Source of all values: a machine-learned model estimating the named method's output, not calculations or measurements. Some random noise has been added.

If you need the neutral-pair binding energy (positive when the pair is more stable than its separate neutral parts) for the 1NN complex of Fe on the Al sublattice with the Pd_Al substitutional defect in α-Al2O3, surrogate HSE06 gives 1.0 eV.
Estimated neutral complex binding energy for Zr on the N sublattice with Mn at an interstitial site as its nearest neighbour in orthorhombic Si2N2O (surrogate HSE06): 5.2 eV.
With exchange and correlation described by surrogate HSE06, the pair binding strength (energy by which the neutral pair lies below its separate neutral constituents) for the nearest-neighbour configuration of substitutional Sn on the Mo site and substitutional F on the S site in monolayer MoS2 is 2.30 eV.
When one Na atom in place of a host La atom as a nearest neighbour of substitutional C on the La site in La2O3 is treated with surrogate HSE06, the neutral binding energy (referenced to the two isolated neutral defects, positive if pairing is favoured) is about 4.3 eV.
The surrogate HSE06 value of the pairwise binding energy for the H interstitial in the first coordination shell of Y on the Si sublattice in zircon, ZrSiO4 (remark: all defects neutral) is 5.9 eV.
For the pair dissociation energy (energy needed to split the neutral pair into isolated neutral defects) of Ru at an interstitial site immediately neighbouring Na at an interstitial site in zinc-blende GaAs, surrogate HSE06 yields 0.7 eV.
